Machine-learning estimates for possibly hypothetical materials:

orthorhombic GeSe (001)/orthorhombic Ta3N5 (110) interface by ML-r²SCAN+rVV10 with HSE06 band edges -> band offset VBM(GeSe) − VBM(Ta3N5) 1.5 eV
orthorhombic PtF4 (010)/trigonal CaMg2N2 (0001) interface by ML-r²SCAN+rVV10 with HSE06 band edges -> band offset VBM(PtF4) − VBM(CaMg2N2) -1.4 eV